Output of a DFT surrogate for real and hypothetical materials (not first-principles results)

MoRh₂(0 0 1) surface (P2/m) by ML-RPBE -> DFT-RPBE adsorption energy E_ads of H -0.43 eV